triclinic Li2Ca7Sn7H14N2O5 in P-1, triclinic | ML-r2SCAN+rVV10 | estimated change in the smallest direct energy gap per unit volumetric strain: 2.84 eV
monoclinic KTcOF6 in P2_1/c, monoclinic | ML-DFT (r2SCAN) | estimated change in the smallest direct energy gap per unit volumetric strain: 0.41 eV
tetragonal KNbWO6 in P-42_1m, tetragonal | ML-DFT (r2SCAN) | estimated change in the smallest direct energy gap per unit volumetric strain: -1.90 eV
monoclinic B4TiO8 in C2/m, monoclinic | ML-DFT (r2SCAN) | estimated change in the smallest direct energy gap per unit volumetric strain: -2.96 eV
La2Te2O5 in P42/m | ML-DFT (r2SCAN) | estimated change in the smallest direct energy gap per unit volumetric strain: 0.55 eV
rhombohedral Y2NiBaO6 in R-3, rhombohedral | ML-r2SCAN+U | estimated change in the smallest direct energy gap per unit volumetric strain: -1.72 eV
triclinic CuPa2F12 in P-1, triclinic | ML-r2SCAN+rVV10 | estimated change in the smallest direct energy gap per unit volumetric strain: 1.19 eV
monoclinic Si13H9NaNO4 in C2/c, monoclinic | ML-r2SCAN+rVV10 | estimated change in the smallest direct energy gap per unit volumetric strain: 1.20 eV